Output of a DFT surrogate for materials that may not exist:

Formula, Space group, System, Theory, Remark, Result
"a-Co-Zr-W-Cu (28 at.% Zr, 26 at.% W and 9 at.% Cu, balance Co)", -, -, ML-r²SCAN, a learned potential made the glass; the modulus is about 15% above a fully relaxed glass's, E 122 GPa
Cmcm Sr3Sn2O7(100) on Cm InGa3N4(010) [wurtzite (11-20)], -, -, ML-r2SCAN+rVV10 with HSE06 band edges, -, VBO (film − the substrate) -2.18 eV
Ba2GeO4, "P21/c, monoclinic", point defect Ge_i, ML-r2SCAN with HSE06 band edges, further charges may be stable, trap level Et − Ev (0/+) 3.66 eV
Ca3MgZr4Ru4O24, "C2, monoclinic", -, ML-r²SCAN, -, E_f -2.34 eV atom⁻¹
I41/amd Sn(110) on R-3m SrCN2(11-20), -, -, ML-r2SCAN+rVV10, this method failed a lab check, work of separation (WoS) 0.59 J/m²
(010)-oriented CsPCa surface, "C2221, orthorhombic", -, ML-r²SCAN, -, ionization energy 1.96 eV
(110)-oriented Ag2PtSeS2 surface, "Cc, monoclinic", -, ML-r²SCAN, -, surface energy 0.44 J/m²
KTa0.25Sb0.75O3/AgTa0.25Nb0.75O3 on KTa0.25Sb0.75O3(001), -, -, an ML model of a dielectric-dependent hybrid with spin–orbit coupling, this method failed a lab check, VBO (first layer − the second layer) -1.23 eV
CoGeS, "P21/c, monoclinic", -, ML-r²SCAN, -, modulus of rigidity 107 GPa
"GaAsSb (Sb content 50%)/InPSb (Sb content 25%) heterojunction, (001) orientation, at the in-plane lattice constant of InSb", -, -, ML-HSE06 with spin–orbit coupling, this method failed a lab check, VBO (first layer − the second layer) 0.34 eV
VCoSi on a CdSe(10-10) substrate, -, -, ML-r2SCAN with HSE06 band edges, this method failed a lab check, Ec − EF at the interface -0.12 eV
"In0.625Ga0.375As0.6875P0.3125/InGaP (In content 12.5%) heterojunction, (110) orientation, at the in-plane lattice constant of InP", -, -, ML-HSE06 with spin–orbit coupling, this method failed a lab check, VBO (first layer − the second layer) 0.04 eV
Ac2Si2Se7, "P21/c, monoclinic", temperature: 300, ML-r²SCAN, -, direction-averaged phonon thermal conductivity of the isotopically pure crystal at 300 K from the Boltzmann transport equation with r2SCAN 0.49 W/m·K
full-Heusler Co2FeAl(110)/monoclinic Nb2O5(100) interface, -, -, ML-r2SCAN+rVV10 with HSE06 band edges, this method failed a lab check, Ec − EF at the interface 0.50 eV
Sc2PdPb3Cl11, P21/m, -, ML-r2SCAN+rVV10, -, effective mass of electrons 8.2 m_0
ZrTi2CuN, P4/mmm, "neutral Zr vacancy, Zr-rich", ML-r²SCAN, -, defect formation energy 3.06 eV